Machine-learning estimates, not calculations

R32 Ni3Se2(10-11) on Pm-3m SrTiO3(100)
functional: ML-r2SCAN+rVV10
remark: this method failed a lab check: work of separation
work of separation: 0.8 J/m²

NiF$_2$(110) with a NaO(10-10) overlayer
functional: ML-r2SCAN+rVV10
work of separation: 1.03 J/m²

Mo$_3$Te$_4$(11-20) with a TaSe$_3$(001) overlayer
functional: ML-r2SCAN+rVV10
work of separation: 0.4 J/m²

LaRu$_2$(100) with a MoB$_2$(10-14) overlayer
functional: ML-r2SCAN+rVV10
work of separation: 3.62 J/m²

SnS$_2$(0001) with a Cr(111) overlayer
functional: ML-r2SCAN+rVV10
remark: this method failed a lab check: work of separation
work of separation: 3.58 J/m²

PtAl(111) with an AuZn(111) overlayer
functional: ML-r2SCAN+rVV10
work of separation: 2.89 J/m²

Pm-3m HoHg(100) on I41/a SrMoO4(112)
functional: ML-r2SCAN+rVV10
remark: this method failed a lab check: work of separation
work of separation: 2.31 J/m²

Ti$_3$B$_4$(001) with a Zr$_3$Al$_3$C$_5$(0001) overlayer
functional: ML-r2SCAN+rVV10
work of separation: 3.51 J/m²